A fitted model's guesses for known or invented materials (not calculations).

Ca<sub>6</sub>Al<sub>9</sub>SnGe<sub>2</sub> (P4/mmm, No. 123); ML-DFT (r2SCAN); small-sphere absorption in water over the 700–1350 nm range 4.73 μm²/μm³
CaSc<sub>3</sub>In<sub>4</sub> (C2/m, No. 12); ML-DFT (r2SCAN); small-sphere absorption in water over the 700–1350 nm range 5.63 μm²/μm³